- PtSb<sub>5</sub> (Cmmm): ML-r2SCAN+rVV10 plasma energy 6.0 eV
- BaAuBi (P-6m2): ML-r2SCAN+rVV10 plasma energy 1.3 eV
- PdCuSi2O6 (C2/c): ML-r2SCAN+U (remark: without LO-TO splitting) highest optical phonon frequency at Γ 1083 1/cm
- CaMg(AsO<sub>4</sub>)F (C2/c): ML-r2SCAN static dielectric constant κ 11
- CaCuMnTe<sub>3</sub> (P2<sub>1</sub>/m): ML-r2SCAN+rVV10 estimated VBM–CBM gap 0.0 eV
- La<sub>3</sub>LiOSe<sub>7</sub> (P6<sub>3</sub>), F substituting for Se, growth conditions giving the lowest defect formation energy: ML-r2SCAN+rVV10 with HSE06 band edges (remark: further charges may be stable) formation energy ΔE<sub>f</sub> with the Fermi level at the center of the bandgap 1.2 eV
- C<sub>7</sub>H<sub>13</sub>N<sub>3</sub>O<sub>3</sub> (P2<sub>1</sub>), (10-1) surface, from the bulk band edges: ML-HSE06 valence band maximum below the vacuum level 6.5 eV
- ordered Hf<sub>6.5</sub>Ti<sub>0.5</sub>N<sub>6</sub> (P2<sub>1</sub>2<sub>1</sub>2), (001) surface: ML-r2SCAN energy of adsorption of CO (r²SCAN meta-GGA) -2.8 eV
- amorphous As38Te39S23: ML-r2SCAN (remark: a learned potential made the glass) static dielectric constant 19
- V<sub>4</sub>(BiO<sub>4</sub>)(PO<sub>4</sub>) (F-43m): ML-r2SCAN+U estimated VBM–CBM gap 1.1 eV
- LuAu<sub>4</sub>Al (F-43m), (311) surface: ML-r2SCAN surface formation energy 1.0 J m-2
- glassy Ge<sub>27</sub>Si<sub>32</sub>Te<sub>41</sub>: ML-r2SCAN (remark: a learned potential made the glass) static dielectric constant 18
- Fm-3m Pt(111) on Fd-3m C(111): ML-r2SCAN+rVV10 with HSE06 band edges (remark: this method failed a lab check) electron Schottky barrier 4.3 eV
- interface of In<sub>0.625</sub>Al<sub>0.375</sub>As<sub>0.875</sub>P<sub>0.125</sub> with In<sub>0.625</sub>Al<sub>0.3125</sub>Ga<sub>0.0625</sub>As<sub>0.8125</sub>Sb<sub>0.1875</sub> on AlAs<sub>0.625</sub>Sb<sub>0.375</sub>(001): ML-HSE06 + spin-orbit coupling (remark: this method failed a lab check) ΔE<sub>c</sub> (In<sub>0.625</sub>Al<sub>0.3125</sub>Ga<sub>0.0625</sub>As<sub>0.8125</sub>Sb<sub>0.1875</sub> relative to In<sub>0.625</sub>Al<sub>0.375</sub>As<sub>0.875</sub>P<sub>0.125</sub>) -0.1 eV
- P4mm BaTiO3(110) on R-3c Al2O3(01-12): ML-r2SCAN+rVV10 with HSE06 band edges ΔE<sub>v</sub> (BaTiO<sub>3</sub> relative to Al<sub>2</sub>O<sub>3</sub>) 0.1 eV
- P<sub>20</sub>H<sub>8</sub>O<sub>6</sub> (Pba2): ML-r2SCAN+rVV10 effective mass of electrons 2.0 m_0
- AIS (AgInS<sub>2</sub>) (I-42d), Sc substituting for In: ML-r2SCAN with HSE06 band edges (remark: further charges may be stable) charge-state transition level (0/1-) referenced to the VBM 2.0 eV
- crystalline WC gate electrode on amorphous HfSiO<sub>4</sub>: ML-r2SCAN (remark: a learned potential made the glass; this method failed a lab check) effective work function (EWF) 4.5 eV
- silver gallium oxide (AgGaO<sub>2</sub>) (Pna2<sub>1</sub>), neutral vacant O site, O-rich conditions: ML-r2SCAN+rVV10 formation energy 3.2 eV
- amorphous Sb5Fe46Se49: ML-r2SCAN+rVV10 (remark: a learned potential made the glass) ΔE<sub>f</sub> -0.3 eV per atom
- Tl(0001) on NaTaO3(001) (orthorhombic perovskite structure): ML-r2SCAN+rVV10 with HSE06 band edges electron Schottky barrier 0.1 eV
- In0.75Ga0.25P/AlAs0.875P0.125 on GaP0.6875Sb0.3125(001): ML-HSE06 + spin-orbit coupling (remark: this method failed a lab check) ΔE<sub>v</sub> (In<sub>0.75</sub>Ga<sub>0.25</sub>P relative to AlAs<sub>0.875</sub>P<sub>0.125</sub>) 0.2 eV
- palladium disulfide (PdS<sub>2</sub>) (R-3m), (0001) surface: ML-r2SCAN+rVV10 valence band maximum below the vacuum level 6.0 eV
- glassy 63.5SiO<sub>2</sub>–19.8La<sub>2</sub>O<sub>3</sub>–16.8MgO (mol%): ML-r2SCAN (remark: a learned potential made the glass) formation energy E<sub>f</sub> -3.2 eV per atom